Surrogate-model predictions for known or invented materials (not calculations).

We ran ML-HSE06 on trigonal CsNaRe2O8 in P-3m1, No. 164 and found that its predicted fundamental gap including spin–orbit effects is 6.0 eV.

When rhombohedral La5Ti4RuO18 in R3, No. 146 is calculated with ML-r²SCAN, the energy difference between the first and second conduction bands is 0.1 eV.

We ran ML-r²SCAN on orthorhombic AlGaB2F8 in Fdd2, No. 43 and found that its energy difference between the first and second conduction bands is 0.1 eV.

When orthorhombic Y2CoNiGa in Imm2, No. 44 is calculated with ML-r²SCAN, the DOS at EF with SOC is 0.63 per eV per atom.

When ZnPdF6(01-12) [R-3] grown on CdS(10-10) [P6_3mc] is calculated with ML-r2SCAN+rVV10, the potential step due to the interface dipole is 1.5 eV.

When a-Ga26Si30S44 is calculated with ML-r2SCAN+rVV10 (remark: a learned potential made the glass), the mean number of nearest neighbours is 3.

We ran ML-r²SCAN on Ta3TiMn4Tl4Cr12 in F-43m and found that its lowest plasmon frequency is 15 eV.

When tetragonal Y4Ge2As in I-42d, No. 122 is calculated with ML-r²SCAN, the √⟨v_F²⟩ is 2.0 ×10⁵ m/s.

We ran ML-r²SCAN on tetragonal HfCuGeAs in P4/nmm, No. 129 and found that its opaque-surface solar absorptance α_sol is 48 %.

We ran ML-r²SCAN on triclinic BaZn2RuPt2 in P-1, No. 2 and found that its average interband dielectric loss factor ε″ over the 800–2500 nm band is 33.

We ran ML-r²SCAN on a (001) slab of orthorhombic NdCrS3 in Pnma, No. 62 and found that its mean tensile surface stress (τ11 + τ22)/2 is 0.8 N/m.

When tetragonal SrBe3Ge4P2N6 in I4_1/amd, No. 141 is calculated with ML-r2SCAN shifted to the HSE06 gap, the absorption threshold for vertical transitions at α = 1 μm⁻¹ is 3.4 eV.